Machine-learning estimates, not calculations

| Compound | Method | Remark | Ideal work of separation [J m-2] |
|---|---|---|---|
| cubic Ca(111)/hexagonal BaAg5(0001) interface | surrogate r²SCAN+rVV10 | - | 1.7 |
| TiN(001) on NaF(001) (rock salt structure) | surrogate r²SCAN+rVV10 | this method failed a lab check: a work of adhesion's change between two substrates | 0.4 |
| Pnnm PtO2(110) on R-3m LaCuO2(01-12) | surrogate r²SCAN+rVV10 | - | 1.8 |
| C2/m Pt3Si(10-1) on Ia-3 Pr2O3(110) | surrogate r²SCAN+rVV10 | this method failed a lab check: work of separation | 2 |
| Mo(110) on ZrO2(−111) (baddeleyite structure) | surrogate r²SCAN+rVV10 | this method failed a lab check: a work of adhesion's change between two substrates | 1.8 |
| I4/mcm Nb5Si3(110) on P-4m2 CdZnTe2(100) [zincblende (110)] | surrogate r²SCAN+rVV10 | this method failed a lab check: work of separation | 2.1 |
| hexagonal NiSb(0001)/orthorhombic Nb3B4(001) interface | surrogate r²SCAN+rVV10 | - | 4.9 |
| bcc Na(111)/cubic ZrB12(111) interface | surrogate r²SCAN+rVV10 | - | 2 |
| hexagonal Ti5Si3(10-10)/rhombohedral MgTiO3(10-14) interface | surrogate r²SCAN+rVV10 | this method failed a lab check: work of separation | 2.7 |
| bcc Li(110)/tetragonal HfO2(100) interface | surrogate r²SCAN+rVV10 | this method failed a lab check: work of separation | 1.5 |
| rock-salt NdTe(100)/cubic AuZn(100) interface | surrogate r²SCAN+rVV10 | - | 1.7 |
| AlB2-type YbSi2(11-20)/orthorhombic W2C(111) interface | surrogate r²SCAN+rVV10 | - | 3.2 |
| cubic Laves phase PrPt2(110)/orthorhombic perovskite NaMgF3(001) interface | surrogate r²SCAN+rVV10 | this method failed a lab check: work of separation | 1.1 |
| Cmcm MgTi2O5(001) on Fd-3m Ge(100) | surrogate r²SCAN+rVV10 | - | 0.8 |
| antiperovskite Ti3InN(111)/cubic SrTl(110) interface | surrogate r²SCAN+rVV10 | - | 1.9 |
| tetragonal TaO2(100)/cubic La(111) interface | surrogate r²SCAN+rVV10 | - | 1.9 |
| orthorhombic LaOS(110)/β-YSF(0001) interface | surrogate r²SCAN+rVV10 | - | 0.9 |
| Au(001) on S-ended Ti2SC(0001) (211 MAX structure) | surrogate r²SCAN+rVV10 | this method has passed no lab check, and failed one on pairs that react | 1.3 |
| Fm-3m LaH2(111) on P63/m Nb3Se4(10-10) | surrogate r²SCAN+rVV10 | - | 1.4 |
| Ca(001)/RuO2(110) (rutile type) | surrogate r²SCAN+rVV10 | this method has passed no lab check, and failed one on pairs that react | 3.7 |
| fcc Pd(100)/hexagonal YCu5(10-10) interface | surrogate r²SCAN+rVV10 | - | 4.2 |
| R3c BaB2O4(11-20) on R-3m RbHoS2(0001) | surrogate r²SCAN+rVV10 | - | 0.7 |
| monoclinic MoO2(100)/trigonal PtSe2(0001) interface | surrogate r²SCAN+rVV10 | - | 0.5 |
| rock-salt MgO(100)/orthorhombic AlO2H(100) interface | surrogate r²SCAN+rVV10 | - | 0.6 |
| cubic LaZn(100)/cubic ZnAl2O4(100) interface | surrogate r²SCAN+rVV10 | this method failed a lab check: work of separation | 3.2 |
| α-Pt2Si(101)/cubic ScAs(100) interface | surrogate r²SCAN+rVV10 | - | 1.8 |
| Fm-3m ScS(100) on Fm-3m Au(100) | surrogate r²SCAN+rVV10 | - | 1.8 |
| tetragonal Nb4N5(001)/cubic KCl(100) interface | surrogate r²SCAN+rVV10 | this method failed a lab check: work of separation | 0.5 |
| rhombohedral NaLuS2(0001)/orthorhombic SrCO3(001) interface | surrogate r²SCAN+rVV10 | - | 1 |
| 413 MAX phase AlTi4N3(0001)/rhombohedral Sr2NI(0001) interface | surrogate r²SCAN+rVV10 | this method failed a lab check: work of separation | 0.7 |
| monoclinic MgV2O6(001)/ε-GaSe(0001) interface | surrogate r²SCAN+rVV10 | - | 0.2 |
| CoAl(110) on BiOCl(001) (matlockite structure) | surrogate r²SCAN+rVV10 | this method failed a lab check: a work of adhesion's change between two substrates | 0.4 |